ML estimates (not simulated directly):

ML-r²SCAN+rVV10 predicts that Sr7Ca7Po2Cl24 (C2/c) has an effective mass of electrons of 1.04 mₑ. ML-r2SCAN predicts that CsBeInO₃ (P4̄, #81) has an effective mass of electrons of 0.42 mₑ. ML-r²SCAN+rVV10 predicts that BaBiBSe₄ (C2/m, #12) has an effective mass of electrons of 0.59 mₑ. ML-r²SCAN+rVV10 gives Re₃TeBr₄I₃ (P3m1, #156) an effective mass of electrons of 4.0 mₑ. ML-r2SCAN predicts that YSc₄Bi₇Rh₄O₂₄ (Pc, #7) has an effective mass of electrons of 1.00 mₑ. ML-r2SCAN gives NiZrWN4 (Pnma) an effective mass of electrons of 1.21 mₑ. ML-r2SCAN gives BaGeV₂O₈ (C2/m, #12) an effective mass of electrons of 3.2 mₑ. ML-r2SCAN predicts that Y₅BeAgSe₃S₆ (P6₃/mmc, #194) has an effective mass of electrons of 0.82 mₑ. ML-r²SCAN+rVV10 gives C₁₅H₁₈ClNO₄S (P2₁, #4) an effective mass of electrons of 8.1 mₑ. ML-r2SCAN gives K₃LaGe₂O₇ (P6₃/mmc, #194) an effective mass of electrons of 0.52 mₑ. ML-r²SCAN+rVV10 gives Rb₂Y₂HfS₆ (C2/m, #12) an effective mass of electrons of 0.71 mₑ. ML-r2SCAN predicts that Sr₂DyNbO₆ (R3̄, #148) has an effective mass of electrons of 0.92 mₑ.